Approximate values from a learned model for known or invented materials (not first-principles results):

[ML-r2SCAN+U] trigonal Ti13VAgO25 in P3, neutral oxygen-site vacancy (v_O), O-rich: energy of formation = 5.37 eV
[ML-r2SCAN] Mn2ZnN in C2/m, neutral N vacancy, N-rich: energy of formation = 1.70 eV
[ML-r2SCAN] orthorhombic NiTh2N3 in Immm, neutral nitrogen-site vacancy (V_N), N-rich: energy of formation = 1.71 eV
[ML-r2SCAN] Li5AlSiSe2 in P-3m1, neutral Se vacancy, Se-rich: energy of formation = 4.73 eV